crystal; space group; functional; predicted energy difference ΔE (absorption onset minus band gap) [eV]
MgSe; P63mc; ML-r2SCAN+rVV10 shifted to the HSE06 gap; 0.040
Cs3Bi2Br6Cl3; P-3m1; ML-r2SCAN+rVV10 shifted to the HSE06 gap; 0.195
ZnAgSeF; P4/nmm; ML-r2SCAN shifted to the HSE06 gap; 0.265
AgMnTeO6; C2; ML-r2SCAN+U shifted to the HSE06 gap; 0.117
Ti2AlGa2N3O16; P2/m; ML-r2SCAN shifted to the HSE06 gap; 0.338
TiNbO4; P21/c; ML-r2SCAN+U shifted to the HSE06 gap; 0.215
Li2Ag(CSe3)2; P1; ML-r2SCAN shifted to the HSE06 gap; 0.110
Sr3H20C4O8F11; P-1; ML-r2SCAN+rVV10 shifted to the HSE06 gap; 0.406
ReSeS; F-43m; ML-r2SCAN shifted to the HSE06 gap; 0.504
Rb2Ru(NO)(C2O4)Cl3; P-1; ML-r2SCAN shifted to the HSE06 gap; 0.037
CaBeSe2; Pmn21; ML-r2SCAN shifted to the HSE06 gap; 0.634
NaVW2S6; P63/mcm; ML-r2SCAN+rVV10 shifted to the HSE06 gap; 0.218